| Compound | Space group | Case | Method | Remark | E(1+/0) - E_VBM [eV] |
|---|---|---|---|---|---|
| cubic lanthanum oxyselenide | Pm-3m | point defect Vac_{Se} | ML-r2SCAN with HSE06 band edges | further charges may be stable | 2.80 |
| tetragonal ordered Cd0.5Zn0.5Te | I-42d | point defect In_{Cd} | ML-HSE | further charges may be stable | 1.83 |
| tetragonal ordered CdTe0.2Se0.8 | I-4m2 | point defect Ga_{Cd} | ML-HSE | further charges may be stable | 1.28 |
| MgHg3Se4 | P-43m | Gd on Hg's site | ML-r2SCAN+rVV10 with HSE06 band edges | further charges may be stable; 4f levels left out | 0.74 |
| monoclinic BaTe3O10 | P2_1/c | point defect O_{i} | ML-r2SCAN with HSE06 band edges | further charges may be stable | 1.92 |
| cubic boron phosphide | F-43m | point defect Cu_{i} | ML-r2SCAN with HSE06 band edges | further charges may be stable | 1.91 |
| tetragonal Ag2InBS4 | I-4 | point defect Si_{B} | ML-HSE | further charges may be stable | 2.17 |
| CuCdGaS3 | Cm | F on S's site | ML-r2SCAN with HSE06 band edges | further charges may be stable | 1.36 |
| tetragonal lithium thioantimonate | I-42m | point defect Tb_{Li} | ML-r2SCAN with HSE06 band edges | further charges may be stable; 4f levels left out | 2.07 |
| cubic MnSnF6 | Fm-3m | point defect F_{i} | ML-HSE | further charges may be stable | 0.29 |
| tetragonal MgHfN2 | I4_1/amd | point defect Al_{Mg} | ML-HSE | further charges may be stable | 1.77 |
| cubic zinc(II) selenide | F-43m | point defect In_{Zn} | ML-r2SCAN with HSE06 band edges | further charges may be stable | 2.38 |
| monoclinic Na3Tm2SbSe6 | C2/m | point defect Tm_{Na} | ML-HSE | further charges may be stable; 4f levels left out | 2.22 |
| hexagonal silicon carbide | P6_3mc | point defect Mg_{i} | ML-HSE | further charges may be stable | 2.81 |
| BaTeS3 | Pnma | I on S's site | ML-r2SCAN+rVV10 with HSE06 band edges | further charges may be stable | 1.52 |
| monoclinic Tl2GeTe3 | P2_1/c | point defect Te_{Ge} | ML-r2SCAN with HSE06 band edges | further charges may be stable | 0.24 |
| cation-ordered rock-salt lithium orthoniobate | - | point defect Ti_{Nb} | ML-r2SCAN with HSE06 band edges | further charges may be stable | 1.07 |
| monoclinic Cs2HgCd2Te3S | C2 | point defect Hg_{i} | ML-HSE | further charges may be stable | 1.31 |
| tetragonal ordered Mg0.4Cd0.6Se | I-4m2 | point defect In_{Cd} | ML-HSE | further charges may be stable | 2.24 |
| monoclinic Sr5Ga6O14 | P2_1/c | point defect La_{Sr} | ML-r2SCAN with HSE06 band edges | further charges may be stable | 4.74 |
| rhombohedral cuprous aluminate | R-3m | point defect H_{i} | ML-r2SCAN with HSE06 band edges | further charges may be stable | 1.01 |
| tetragonal Sn3TiO8 | I-42m | point defect P_{Sn} | ML-HSE | further charges may be stable | 3.45 |
| tetragonal Zn2GaPN4 | I-4 | point defect Mn_{Zn} | ML-HSE | further charges may be stable | 0.62 |
| triclinic Bi4V2O11 | P-1 | point defect Cl_{O} | ML-r2SCAN with HSE06 band edges | further charges may be stable | 2.46 |
| MgZrN2 | I41/amd | interstitial Li | ML-r2SCAN with HSE06 band edges | further charges may be stable | 1.59 |
| Zn2P2O7 | C2/m | Dy on Zn's site | ML-r2SCAN with HSE06 band edges | further charges may be stable; 4f levels left out | 5.46 |
| triclinic scandium disilicate | P-1 | point defect Vac_{Sc} | ML-DD-RSH-CAM | further charges may be stable | 1.99 |
| CdSe | F-43m | F on Se's site | ML-DD-RSH-CAM | further charges may be stable | 2.02 |
| hexagonal tin(IV) sulfide | P6_3mc | point defect F_{S} | ML-r2SCAN+rVV10 with HSE06 band edges | further charges may be stable | 1.96 |
| orthorhombic lithium orthogermanate | Cmcm | point defect Cl_{O} | ML-HSE | further charges may be stable | 4.63 |
| orthorhombic Na4MoO4 | Cmcm | point defect Re_{Mo} | ML-HSE | further charges may be stable | 1.27 |
| CsHgInSe3 | C2/c | Se vacancy | ML-r2SCAN with HSE06 band edges | further charges may be stable | 0.81 |